Estimated by a model fitted to DFT

Task: estimate the ML-predicted r²SCAN+rVV10 result for Fm-3m VN(100) on P63/mmc PtSn(10-10).
Answer: work of separation per unit area 1.04 J/m2

Q: What does ML-predicted r²SCAN+rVV10 give for Fd-3m HfW2(110) on P63/mmc Ti3AlC2(0001)?
A: The work of separation per unit area is 4.54 J/m2.

Task: estimate the ML-predicted r²SCAN+rVV10 result for R-3m LiCoO2(0001) on R-3m KLaTe2(0001).
Answer: work of separation per unit area 0.86 J/m2

Task: estimate the ML-predicted r²SCAN+rVV10 result for I4_1/amd YSi2(001)/I4/mmm Pt2Si(100).
Answer: work of separation per unit area 2.93 J/m2

Q: What does ML-predicted r²SCAN+rVV10 give for Sr(111) on ZrO2(100) (polar orthorhombic hafnia structure) (remark: this method failed a lab check: a work of adhesion's change between two substrates)?
A: The interface separation energy is 1.47 J/m2.

Q: What does ML-predicted r²SCAN+rVV10 give for P2_1/c MoO2(010)/P4_12_12 SiO2(101) (remark: this method failed a lab check: work of separation)?
A: The work of separation per unit area is 2.42 J/m2.

Task: estimate the ML-predicted r²SCAN+rVV10 result for Fm-3m Ca(110)/P6/mmm YGa2(11-20).
Answer: work of separation per unit area 1.86 J/m2

Q: What does ML-predicted r²SCAN+rVV10 give for I4/m Nb5Se4(100)/P3_221 SiO2(10-10) (remark: this method failed a lab check: work of separation)?
A: The work of separation per unit area is 1.1 J/m2.

Q: What does ML-predicted r²SCAN+rVV10 give for Pnnm Pd2B(010)/Pnma Co2Si(100)?
A: The work of separation per unit area is 4.18 J/m2.

Q: What does ML-predicted r²SCAN+rVV10 give for P6_3/m Nb3Se4(10-10)/I4/m Nb5Se4(100)?
A: The work of separation per unit area is 1.5 J/m2.

Q: What does ML-predicted r²SCAN+rVV10 give for Pmmn Ag3Sn(001) on Pnma PtGe(011)?
A: The work of separation per unit area is 1.49 J/m2.

Q: What does ML-predicted r²SCAN+rVV10 give for P6_3/mmc Ti2GaN(0001)/Fm-3m Li3Sb(110) (remark: this method failed a lab check: work of separation)?
A: The work of separation per unit area is 2.17 J/m2.

Task: estimate the ML-predicted r²SCAN+rVV10 result for Pm-3m HoRh(100)/I4/mcm CuAl2(101).
Answer: work of separation per unit area 4.14 J/m2

Q: What does ML-predicted r²SCAN+rVV10 give for P6_3/mcm Hf5Ge3(10-10)/Pnma Sb2Se3(101) (remark: this method failed a lab check: work of separation)?
A: The work of separation per unit area is 2.66 J/m2.

Q: What does ML-predicted r²SCAN+rVV10 give for P63/mmc Zn(0001) on Fm-3m Al(100)?
A: The work of separation per unit area is 1.38 J/m2.

Task: estimate the ML-predicted r²SCAN+rVV10 result for Fm-3m Ni(110) on R-3m BaTiF6(10-10) (remark: this method failed a lab check: work of separation).
Answer: work of separation per unit area 0.59 J/m2

Q: What does ML-predicted r²SCAN+rVV10 give for Pm-3m BaNbO3(100)/Fm-3m MgS(100) (remark: this method failed a lab check: work of separation)?
A: The work of separation per unit area is 0.92 J/m2.

Task: estimate the ML-predicted r²SCAN+rVV10 result for Cmcm ScGe(001)/C2/m Nb6C5(110).
Answer: work of separation per unit area 2.94 J/m2

Q: What does ML-predicted r²SCAN+rVV10 give for Im-3m W(110)/R-3m Ba2NF(10-14) (remark: this method failed a lab check: work of separation)?
A: The work of separation per unit area is 1.91 J/m2.

Q: What does ML-predicted r²SCAN+rVV10 give for the Cu(001)/SrO(110) (rock salt type) interface (remark: this method failed a lab check: a work of adhesion's change between two substrates)?
A: The interface separation energy is 1.38 J/m2.

Q: What does ML-predicted r²SCAN+rVV10 give for P6_222 NbGe2(0001)/P-31c Ti3O(0001)?
A: The work of separation per unit area is 4.68 J/m2.

Q: What does ML-predicted r²SCAN+rVV10 give for the Tl(0001)/BaO-terminated BaSnO3(001) (cubic perovskite type) interface (remark: this method failed a lab check: a work of adhesion's change between two substrates)?
A: The interface separation energy is 0.59 J/m2.

Task: estimate the ML-predicted r²SCAN+rVV10 result for P-3m1 MgI2(0001) on Pnnm InS(010).
Answer: work of separation per unit area 0.2 J/m2

Q: What does ML-predicted r²SCAN+rVV10 give for P4_2/mnm MoO2(001)/Pm-3m Ni3Si(100)?
A: The work of separation per unit area is 2.79 J/m2.

Q: What does ML-predicted r²SCAN+rVV10 give for C2/m TaAs2(10-1)/Cmcm BaPd(010)?
A: The work of separation per unit area is 1.53 J/m2.

Task: estimate the ML-predicted r²SCAN+rVV10 result for Im-3m Mo(111)/I4_1md NbP(103).
Answer: work of separation per unit area 3.59 J/m2

Task: estimate the ML-predicted r²SCAN+rVV10 result for P6_3/mmc Ti2AlC(0001)/C2/m Ga4GeO8(20-1) (remark: this method failed a lab check: work of separation).
Answer: work of separation per unit area 3.34 J/m2

Task: estimate the ML-predicted r²SCAN+rVV10 result for Cmcm VB(010)/Pmmn Ag3Sn(001).
Answer: work of separation per unit area 2.83 J/m2

Q: What does ML-predicted r²SCAN+rVV10 give for P-6m2 MoP(10-10)/I4/mcm Zr2Ni(110)?
A: The work of separation per unit area is 4.02 J/m2.

Task: estimate the ML-predicted r²SCAN+rVV10 result for P63/mmc Co(0001) on P6/mmm YSi2(10-11).
Answer: work of separation per unit area 3.28 J/m2

Task: estimate the ML-predicted r²SCAN+rVV10 result for P6_3/mmc Pt2B(10-10)/Fm-3m LiI(110) (remark: this method failed a lab check: work of separation).
Answer: work of separation per unit area 0.64 J/m2

Task: estimate the ML-predicted r²SCAN+rVV10 result for R-3c Ti2O3(01-12)/P-6m2 WC(10-10).
Answer: work of separation per unit area 3.04 J/m2